Surrogate-model predictions

CaH₂ (001) (Pnma) on a MoO₃ (100) (Pnma) substrate; ML-r2SCAN+rVV10; work per unit area to separate the interface into two free surfaces 0.74 J/m²
P4/mmm CoPt(001) on Cmcm BaPdS2(010); ML-r2SCAN+rVV10 (remark: this method failed a lab check: work of separation); work per unit area to separate the interface into two free surfaces 2.01 J/m²
Fddd TiGe2(010) on Pm-3m YPt3(111); ML-r2SCAN+rVV10; work per unit area to separate the interface into two free surfaces 2.97 J/m²
CoPt (001) (P4/mmm) on a HfGeTe₄ (010) (Cmc2₁) substrate; ML-r2SCAN+rVV10 (remark: this method failed a lab check: work of separation); work per unit area to separate the interface into two free surfaces 2.06 J/m²
SiO₂ (001) (P4₁2₁2) on a CaGeN₂ (001) (I-42d) substrate; ML-r2SCAN+rVV10; work per unit area to separate the interface into two free surfaces 3.03 J/m²
Fm-3m Pd(100) on Pbam Ru5Si3(010); ML-r2SCAN+rVV10; work per unit area to separate the interface into two free surfaces 4 J/m²
Pm-3m PrHg(111) on Pm-3m ScRh3(110); ML-r2SCAN+rVV10; work per unit area to separate the interface into two free surfaces 3.54 J/m²
In₄Se₃ (010) (Pnnm) on a PbS (100) (Fm-3m) substrate; ML-r2SCAN+rVV10; work per unit area to separate the interface into two free surfaces 0.26 J/m²
CuInS₂ (101) (I-42d) on an AlWO₄ (20-1) (C2/m) substrate; ML-r2SCAN+rVV10; work per unit area to separate the interface into two free surfaces 0.89 J/m²
Ti₅Se₄ (110) (I4/m) on a Co₂MnAl (110) (Fm-3m) substrate; ML-r2SCAN+rVV10; work per unit area to separate the interface into two free surfaces 1.81 J/m²
anti-rutile-type Ti₂N (110)–Au (001) interface; ML-r2SCAN+rVV10 (remark: this method has passed no lab check, and failed one on pairs that react); reversible work per unit area to separate the interface into two free surfaces 3.56 J/m²
CoGa₃ (001) (P4₂/mnm) on a SrGa₄ (112) (I4/mmm) substrate; ML-r2SCAN+rVV10; work per unit area to separate the interface into two free surfaces 2.15 J/m²
Ni₂Ge (100) (Pnma) on an YF₃ (101) (Pnma) substrate; ML-r2SCAN+rVV10 (remark: this method failed a lab check: work of separation); work per unit area to separate the interface into two free surfaces 0.53 J/m²
BaMg₂As₂ (0001) (P-3m1) on a CuCl (100) (F-43m) substrate; ML-r2SCAN+rVV10; work per unit area to separate the interface into two free surfaces 1.06 J/m²
TiN (100) (Fm-3m) on a Nb₂C (201) (Pnma) substrate; ML-r2SCAN+rVV10; work per unit area to separate the interface into two free surfaces 3.37 J/m²
Ca (110) (Fm-3m) on a HfC (100) (Fm-3m) substrate; ML-r2SCAN+rVV10; work per unit area to separate the interface into two free surfaces 1.34 J/m²
PaIr₃ (100) (Pm-3m) on a Hf₃Al₃C₅ (0001) (P6₃/mmc) substrate; ML-r2SCAN+rVV10; work per unit area to separate the interface into two free surfaces 4.67 J/m²
PdHg (101) (P4/mmm) on an OsP₂ (001) (Pnnm) substrate; ML-r2SCAN+rVV10 (remark: this method failed a lab check: work of separation); work per unit area to separate the interface into two free surfaces 2.43 J/m²
Ti-terminated orthorhombic perovskite-type CaTiO₃ (010)–RuAl (110) interface; ML-r2SCAN+rVV10 (remark: this method failed a lab check: a work of adhesion's change between two substrates); reversible work per unit area to separate the interface into two free surfaces 1.75 J/m²
TiAl₃ (001) (I4/mmm) on an AlInP₂ (100) (P-4m2) [zincblende (110)] substrate; ML-r2SCAN+rVV10 (remark: this method failed a lab check: work of separation); work per unit area to separate the interface into two free surfaces 2.11 J/m²
ThP (100) (Fm-3m) on a TiSi₂ (111) (Fddd) substrate; ML-r2SCAN+rVV10; work per unit area to separate the interface into two free surfaces 1.52 J/m²
CuAl₂ (101) (I4/mcm) on a Cr₂AlC (0001) (P6₃/mmc) substrate; ML-r2SCAN+rVV10; work per unit area to separate the interface into two free surfaces 4.08 J/m²
ZrAl₃ (101) (I4/mmm) on an AuZn (110) (Pm-3m) substrate; ML-r2SCAN+rVV10; work per unit area to separate the interface into two free surfaces 2.68 J/m²
AsS₂ (100) (P2₁) on a RuAl₂ (101) (Fddd) substrate; ML-r2SCAN+rVV10; work per unit area to separate the interface into two free surfaces 1.6 J/m²
MnGa (001) (P4/mmm) on a RuTe₂ (100) (Pa-3) substrate; ML-r2SCAN+rVV10 (remark: this method failed a lab check: work of separation); work per unit area to separate the interface into two free surfaces 2.19 J/m²
PdTe (10-10) (P6₃/mmc) on a FeRh (111) (Pm-3m) substrate; ML-r2SCAN+rVV10; work per unit area to separate the interface into two free surfaces 2.45 J/m²
Co₂FeAl (100) (Fm-3m) on an Al₄C₃ (0001) (R-3m) substrate; ML-r2SCAN+rVV10 (remark: this method failed a lab check: work of separation); work per unit area to separate the interface into two free surfaces 2.78 J/m²
P42/mnm CoGa3(100) on F-43m ScPdSb(100); ML-r2SCAN+rVV10 (remark: this method failed a lab check: work of separation); work per unit area to separate the interface into two free surfaces 2.19 J/m²
SrSn₂As₂ (0001) (R-3m) on a LaGa₂ (0001) (P6/mmm) substrate; ML-r2SCAN+rVV10; work per unit area to separate the interface into two free surfaces 1.72 J/m²
PtSi (100) (Pnma) on a W₂C (010) (Pbcn) substrate; ML-r2SCAN+rVV10; work per unit area to separate the interface into two free surfaces 4.06 J/m²
Al (111) (Fm-3m) on a SrMoO₄ (112) (I4₁/a) substrate; ML-r2SCAN+rVV10 (remark: this method failed a lab check: work of separation); work per unit area to separate the interface into two free surfaces 0.63 J/m²
PtIn₂ (111) (Fm-3m) on a SrF₂ (111) (Fm-3m) substrate; ML-r2SCAN+rVV10 (remark: this method failed a lab check: work of separation); work per unit area to separate the interface into two free surfaces 0.36 J/m²